ML estimates for known or invented materials:

ML-r²SCAN+U gives Bi5MnSn4O15 [P1] a hole effective mass of 6.1 m₀.